# Output of a DFT surrogate for real and hypothetical materials (not first-principles results)

ML-r2SCAN+rVV10 gives Pnma Sr2Si(100) on C2/m Al2O3(100) an interface dipole of -0.20 eV.

ML-r2SCAN+rVV10 gives cubic BN(110)/SnF₄(001) an interface dipole of -0.74 eV.

ML-r2SCAN+rVV10 gives YB₄(100)/SrCaSi(101), lattice match 3 an interface dipole of 1.13 eV.

ML-r2SCAN+rVV10 gives LaSF(001)/rhombohedral CuAlO₂(01-12) an interface dipole of 0.17 eV.

ML-r2SCAN+rVV10 gives RbAlF₄(111)/PbS(100) an interface dipole of -0.22 eV.

ML-r2SCAN+rVV10 predicts that Fm-3m TiN(100) on Ia-3 Lu2O3(100) has an interface dipole of 0.19 eV.

ML-r2SCAN+rVV10 gives Li₂CeP₂(0001)/Xe(100) an interface dipole of 0.20 eV.

ML-r2SCAN+rVV10 predicts that Fm-3m Co2FeAl(111) on C2/c BiO2(100) has an interface dipole of -0.46 eV.

ML-r2SCAN+rVV10 gives PtSe₂(0001)/Ba₂TiO₄(10-1) an interface dipole of 0.63 eV.

ML-r2SCAN+rVV10 gives Cmc21 Ge2ON2(110) on F-43m ZnS(111)A an interface dipole of 0.55 eV.

ML-r2SCAN+rVV10 gives AgInSe₂(101)/K₂Te(110) an interface dipole of 1.75 eV.

ML-r2SCAN+rVV10 gives GdAlO₃(100)/Sb₂Te₂Se(0001) an interface dipole of 0.15 eV.

ML-r2SCAN+rVV10 gives Fm-3m KF(100) on Pnma P2O5(100) an interface dipole of 0.02 eV.

ML-r2SCAN+rVV10 gives Hf₃Te₂(001)/TeO₂(101) an interface dipole of -0.20 eV.

ML-r2SCAN+rVV10 predicts that I4/mmm NbGa3(001) on P63/mmc WSe2(0001), fit 2 has an interface dipole of 0.25 eV.

ML-r2SCAN+rVV10 gives CaCl₂(010)/SrS(100) an interface dipole of 1.44 eV.

ML-r2SCAN+rVV10 gives Ibam SiSe2(110) on P63/mmc MoTe2(0001) an interface dipole of -0.12 eV.

ML-r2SCAN+rVV10 predicts that I41/a CaMoO4(112) on Pm-3m KMgF3(100) has an interface dipole of 0.46 eV.

ML-r2SCAN+rVV10 gives Sr₂In₂O₅(100)/AgAlTe₂(110) an interface dipole of -0.34 eV.

ML-r2SCAN+rVV10 gives R-3 Ba2BiSbO6(01-12) on Pbcn CaB2O4(001) an interface dipole of -0.85 eV.

ML-r2SCAN+rVV10 gives SnO₂(100)/ZnO(10-10) an interface dipole of 0.98 eV.

ML-r2SCAN+rVV10 predicts that P6422 TaSi2(10-11) on Fm-3m PbTe(110), fit 2 has an interface dipole of 0.54 eV.

ML-r2SCAN+rVV10 gives InSb(110)/Sr₂In₂O₅(100) an interface dipole of -0.15 eV.

ML-r2SCAN+rVV10 predicts that InGaP₂(100) [zincblende (110)]/FeP₂(101) has an interface dipole of -0.17 eV.